{"compound": "Rb3WN3", "space_group": "C2/m", "system": "(001) surface", "method": "ML-r2SCAN", "specific surface energy [J/m²]": 0.3}
{"compound": "rhombohedral Ce2NiPd3", "space_group": "R-3m", "system": "(10-14) slab", "method": "ML-r2SCAN", "specific surface energy [J/m²]": 1.2}
{"compound": "Ti8N7", "space_group": "Fmmm", "system": "(100) surface", "method": "ML-r2SCAN", "specific surface energy [J/m²]": 1.6}
{"compound": "trigonal NaYZn2Te4", "space_group": "P-3m1", "system": "(01-13) slab", "method": "ML-r²SCAN+rVV10", "specific surface energy [J/m²]": 0.5}
{"compound": "monoclinic Ca2Si6P", "space_group": "C2/m", "system": "(11-1) slab", "method": "ML-r2SCAN", "specific surface energy [J/m²]": 0.9}
{"compound": "Fr2Rb2Bi3SbF16", "space_group": "P1", "system": "(010) surface", "method": "ML-PBEsol", "specific surface energy [J/m²]": 0.2}
{"compound": "trigonal SrZr2ORb2", "space_group": "P-3m1", "system": "(01-12) slab", "method": "ML-r2SCAN", "specific surface energy [J/m²]": 0.2}
{"compound": "tetragonal Y2SnSe", "space_group": "I41/amd", "system": "(001) slab", "method": "ML-r²SCAN+rVV10", "specific surface energy [J/m²]": 0.8}